These calculated values have been blurred a little, so none is exact.

This section concerns interstitial molybdenum diffusion in corundum Al$_{2}$O$_{3}$ (R$\bar{3}$c, triply positive, unpaired electrons: 3) (remark: 1 of the search's elastic bands or relaxations gave no result, which could hide a lower path), whose migration barrier along [0 0 1] in approximate r²SCAN is 3.63 eV.
Evaluating the migration barrier in all three dimensions for Ru migration by the interstitial mechanism in GaAs (F-43m, zinc-blende, charge +2) (remark: At the highest saddle the closed shell isn't the lowest electronic state; If the spin changes on the way, to 2 unpaired electrons, the barrier in r2SCAN in the smaller cell could be as low as 1.29 eV; If the spin changes on the way, to 4 unpaired electrons, the barrier in r2SCAN in the smaller cell could be as low as 1.36 eV) with approximate HSE gives about 1.6 eV.
The approximate r²SCAN functional places the E$_{m}$ in the (0 0 1) plane for Zr migration by the interstitial mechanism in GaN (P63mc, wurtzite, charge +4) (remark: In r2SCAN a form with the displaced host atom further from the guest, or the host further rearranged, lies up to 0.2 eV below the lowest compact form) at about 1.1 eV.
For Co migration by the interstitial mechanism in BN (P63/mmc, hexagonal, charge +1, unpaired electrons: 2), approximate r²SCAN gives the E$_{m}$ in the (0 0 1) plane as 0.52 eV.
The predicted E$_{m}$ in the (0 0 1) plane for diffusion of lanthanum-site iron via lanthanum vacancies in hexagonal La$_{2}$O$_{3}$ (P$\bar{3}$m1, triply negative, unpaired electrons: 5), using approximate HSE, is 1.63 eV.
The short answer is that the approximate HSE migration barrier along [1 0 1] for interstitial molybdenum diffusion in monoclinic ZrO$_{2}$ (P2$_{1}$/c, doubly positive, unpaired electrons: 2) (remark: In HSE06 the form with 0 unpaired electrons is 0.13 eV lower, and its own barrier is 3.35 eV) is about 2.76 eV.
The short answer is that the approximate r²SCAN E$_{m}$ in the (0 0 1) plane for Cu migration by the interstitial mechanism in ZnO (P63mc, wurtzite, charge +1) is about 0.4 eV.
Applied to diffusion of oxygen-site sulfur via oxygen vacancies in polar orthorhombic HfO$_{2}$ (Pca2$_{1}$, net charge 0) (remark: At the highest saddle the closed shell isn't the lowest electronic state), approximate r²SCAN gives the migration barrier along [1 0 0] as about 2.69 eV.
Modelling interstitial tin diffusion in hexagonal La$_{2}$O$_{3}$ (P$\bar{3}$m1, net charge 0) with approximate r²SCAN, one finds that the E$_{m}$ in the (0 0 1) plane is 0.8 eV.
Approximate HSE predicts the E$_{m}$ in the (0 0 1) plane for Pd migration by the interstitial mechanism in SnO (P4/nmm, tetragonal, charge 0) to be about 0.4 eV.
Approximate r²SCAN predicts the E$_{m}$ in the (0 0 1) plane for Al migration by the vacancy mechanism in ZnO (P63mc, wurtzite, on Zn's site, paired with a vacancy of Zn, charge -1) to be 1.5 eV.
For reference, the approximate HSE migration barrier along [0 0 1] for interstitial nickel diffusion in α-quartz GeO$_{2}$ (P3$_{1}$21, singly positive, unpaired electrons: 1) is about 0.5 eV.
Approximate HSE predicts the E$_{m}$ in the (0 0 1) plane for interstitial arsenic diffusion in tetragonal SnO (P4/nmm, singly negative) to be 1.3 eV.
For interstitial arsenic diffusion in bixbyite Sc$_{2}$O$_{3}$ (Ia$\bar{3}$, net charge +5) (remark: r2SCAN's barrier changed by -0.57 eV from the smaller supercell to the larger, so it may not be converged in the cell's size), the migration barrier in all three dimensions expected from approximate HSE is 1.80 eV.
With the approximate r²SCAN functional, the migration barrier in all three dimensions for Pt migration by the vacancy mechanism in ZrN (Fm-3m, rock-salt, on Zr's site, paired with a vacancy of Zr) works out to 3.20 eV.
